We used a machine-learned model to estimate what the named method would give for every value below; these are not calculations or measurements. Some random noise has been added.

The table lists the ML-predicted r²SCAN segregation energy for the IrGe/Ge (110) heterointerface hosting the Bi_Ge substitutional defect (remark: an idealized interface) as about -1.5 eV.
If you need the segregation energy (minimum dopant energy over interface sites minus its energy within the semiconductor) for one Te atom in place of a host Si atom at the interface of Si (001) with an overlayer of CaGe (remark: an idealized interface), ML-predicted r²SCAN gives -2.8 eV.
In this work, the segregation energy per dopant atom for one Cl atom in an interstitial position at the Si (001) face beneath a layer of a-AlO₁.₂₉N₀.₁₄ (remark: an idealized interface; a learned potential made the glass) at the ML-predicted r²SCAN level is -2.38 eV.
For Te on the Si sublattice placed at the Gd₃Si₅-on-SiGe (110) interface (remark: an idealized interface), the bulk-to-interface transfer energy (dopant energy at the best interface site minus that in the semiconductor) expected from ML-predicted r²SCAN is -3.8 eV.
Here the segregation energy for Al occupying one Si site at the Pd₃B/Si (001) interface (remark: an idealized interface) is given by ML-predicted r²SCAN as about -1.98 eV.
We report the ML-predicted r²SCAN relaxed film-substrate work of separation for the interface between Pb (001) and C40-type TaSi₂ (101̄1) containing 1.1e15 atoms/cm² of Cl (remark: not checked against measurements) as about 0.1 J/m^2.
What does ML-predicted HSE give for the trapping energy (energy released when the neutral cluster binds one more neutral interstitial) of Si containing an interstitial S atom attached to a monovacancy with three P substituted in its first shell? 2.8 eV.
